These calculated values have been blurred a little, so none is exact.

Using approximate r²SCAN, we find that the ΔE_seg (bulk Ge → interface) for the GaAs/Ge(001) heterojunction with Pb replacing an interfacial Ge atom (0.78×10¹⁴ per cm²) is -0.24 eV.
For a substitutional Ga impurity (Ge or Si site) at the Ge-on-Si(111) interface (1.95×10¹⁴ per cm²), the ΔE_seg (bulk Si → interface) at the approximate r²SCAN level of theory is -0.50 eV.
Here the energy of the lowest-lying structure found with net charge 0 and pair distance 4.56 Å, referenced to the closest pair for a substitutional indium impurity at the zinc site adjacent to a substitutional sodium impurity at the zinc site in ZnO is given by approximate r²SCAN as -0.07 eV.
As for the junction between InAlAs (62.5% In) and InAsP (56.25% P) on a (001) In0.8125Al0.1875As substrate, the VBO (In0.625Al0.375As − InAs0.4375P0.5625) with approximate HSE06 + spin-orbit coupling comes out at -0.04 eV.
Density functional theory with approximate r²SCAN puts the binding energy Eb ((Be_Ga–In_Ga)^-1 formed from Be_Ga^-1 + In_Ga^0, energy cost of separating the pair) for a substitutional beryllium impurity at the gallium site adjacent to a substitutional indium impurity at the gallium site in GaN at -0.35 eV.
The approximate HSE prediction for the binding energy Eb (neutral defects, energy cost of separating the pair) of a substitutional gallium impurity at the indium site adjacent to a substitutional silicon impurity at the indium site in c-In2O3 is -0.34 eV.
For the diffusional activation energy for v_Ir-mediated Ga_Ir diffusion in Ir, the approximate r²SCAN value is 3.90 eV.
The approximate r2SCAN+rVV10 number for the work of separation without relaxation of 1L-WSi2N4 on an Os(0001) electrode is 0.3 J/m2.
With the approximate HSE functional, the (0/−1) defect level below the bottom of the conduction band for Zr on Y's site next to interstitial H in cubic Y2O3 (Ia-3) works out to about 0.4 eV.
The binding energy Eb (EF = Ev + Eg/2, energy cost of separating the pair) obtained with approximate HSE for a substitutional tin impurity at the indium site adjacent to a substitutional tin impurity at the indium site in c-In2O3 is -0.3 eV.
The approximate HSE value of the migration energy along [0 0 1] for Ta_i migration in polar orthorhombic HfO2 (Pca2_1, orthorhombic, q=+2, unpaired electrons: 1) (remark: r2SCAN's barrier changed by +0.33 eV from the smaller supercell to the larger, so it may not be converged in the cell's size) is about 2.33 eV.
When a BaMg2Sb2(10-11)/TiO2(100) (P4_2/mnm) stack is treated with approximate r2SCAN+rVV10, the work per unit area to separate the interface into two free surfaces is 0.7 J/m2.
In the case of a WSe2(0001)/Mg2Sn(111) heterostructure, the CBO (WSe2 − Mg2Sn) from approximate r2SCAN+rVV10 with HSE06 band edges is 0.11 eV.
The energy to transfer the dopant from the Si0.75Ge0.25 interior to the interface that approximate HSE assigns to interstitial Br at the Si0.75Ge0.25/Si(001) interface (1.69×10¹⁴ per cm²) (remark: the alloy is an ordered stand-in) is about 0.07 eV.
